# Surrogate-model predictions for real and hypothetical materials (not calculations)

When a neutral V<sub>O</sub> center in PbGeB<sub>2</sub>O<sub>5</sub> in C2 is calculated with ML-r2SCAN+rVV10, the change in net magnetic moment per vacancy is -0.002 μB.
We ran ML-r2SCAN+U on the (100) facet of Ba<sub>8</sub>MgMn<sub>3</sub>O<sub>12</sub> in Cmc2<sub>1</sub> (from the bulk band edges) and found that its conduction band minimum below the vacuum level is 0.50 eV.
When CsNi<sub>2</sub>S<sub>2</sub> in I4/mmm is calculated with ML-DFT (r2SCAN), the spectral position of the reflectivity minimum is 477 nm.
When RbPuCl<sub>5</sub> in C2/c is calculated with ML-r2SCAN+rVV10, the energy offset of the next same-spin conduction band is 0.03 eV.
We ran ML-r2SCAN+rVV10 on CsAg<sub>4</sub>Cl<sub>6</sub> in Amm2 and found that its average interband ε₂ between 800 and 2500 nm is 2.1.
We ran ML-r2SCAN+rVV10 and r2SCAN on Sr<sub>5</sub>Sb<sub>4</sub> in Cmce and found that its binding energy E<sub>pol</sub> of a hole polaron is 18.1 meV.
When Zr<sub>6</sub>PSn in I-4 is calculated with ML-DFT (r2SCAN), the inverse volume compressibility is 116 GPa.
When TlTaH<sub>2</sub>F<sub>8</sub> in P-1 is calculated with ML-r2SCAN+rVV10, the SOC-corrected formation energy is -2.68 eV/atom.